Machine-learning estimates, not calculations

## Immm RbO(001) on P63/mmc K3As(10-10)
surrogate r²SCAN+rVV10 results
work per unit area to separate the interface into two free surfaces: 0.26 J/m^2

## film of cubic BAs(111)A on rhombohedral CuInO2(01-12)
surrogate r²SCAN+rVV10 results
work per unit area to separate the interface into two free surfaces: 2.24 J/m^2